Rough figures, taken from calculations and perturbed at random

We ran approximate HSE06 hybrid DFT on an Y–Y defect pair (Y$_\text{Hf}$–Y$_\text{Hf}$) in HfO$_2$ (Pca2$_1$, orthorhombic) and found that its association energy (positive = bound) for neutral pair from neutral constituents is 0.52 eV.